{"compound": "tetragonal Mo4RuGe3(110)", "space_group": "I4/mcm", "method": "ML-r2SCAN meta-GGA", "γ_surf [J/m²]": 1.67}
{"compound": "cubic ScMnGa4(111)", "space_group": "F-43m", "method": "ML-r2SCAN meta-GGA", "γ_surf [J/m²]": 0.84}
{"compound": "Ba2Ti5O9", "space_group": "P21/m", "system": "(10-1) surface", "method": "ML-r2SCAN meta-GGA", "γ_surf [J/m²]": 0.91}
{"compound": "trigonal AgHg2(0001)", "space_group": "P-3m1", "method": "ML-r2SCAN+rVV10", "γ_surf [J/m²]": 0.53}
{"compound": "triclinic Bi3AsS6(01-2)", "space_group": "P-1", "method": "ML-r2SCAN+rVV10", "γ_surf [J/m²]": 0.32}
{"compound": "trigonal Ir5Pt4Si2(0001)", "space_group": "P-3m1", "method": "ML-r2SCAN meta-GGA", "γ_surf [J/m²]": 1.32}
{"compound": "AgFe2AlTe4", "space_group": "I-42m", "system": "(001) surface", "method": "ML-r2SCAN+rVV10", "γ_surf [J/m²]": 0.52}
{"compound": "Cs2AgHgF6", "space_group": "I4/mmm", "system": "(110) surface", "method": "ML-r2SCAN meta-GGA", "γ_surf [J/m²]": 0.29}
{"compound": "rhombohedral Sr4Ni(02-21)", "space_group": "R-3m", "method": "ML-r2SCAN meta-GGA", "γ_surf [J/m²]": 0.39}
{"compound": "rhombohedral Mn2O3 (manganese sesquioxide)", "space_group": "R-3", "system": "(01-12) surface plane", "method": "ML-r2SCAN+U", "γ_surf [J/m²]": 1.00}
{"compound": "cubic La2Tc2O7(110)", "space_group": "Fd-3m", "method": "ML-r2SCAN meta-GGA", "γ_surf [J/m²]": 1.36}
{"compound": "orthorhombic Cs2Te (caesium telluride)", "space_group": "Pnma", "system": "(001) surface plane", "method": "ML-r2SCAN meta-GGA", "γ_surf [J/m²]": 0.18}
{"compound": "ZnAlPS", "space_group": "Pna21", "system": "(100) surface", "method": "ML-r2SCAN meta-GGA", "γ_surf [J/m²]": 0.72}
{"compound": "Ba2VO4", "space_group": "I4/mmm", "system": "(211) surface", "method": "ML-r2SCAN meta-GGA", "γ_surf [J/m²]": 0.76}
{"compound": "Ta2Zr3Re5", "space_group": "P4/mmm", "system": "(111) surface", "method": "ML-r2SCAN meta-GGA", "γ_surf [J/m²]": 3.12}
{"compound": "Ni3PdAl4", "space_group": "P4/mmm", "system": "(100) surface", "method": "ML-r2SCAN+rVV10", "γ_surf [J/m²]": 2.32}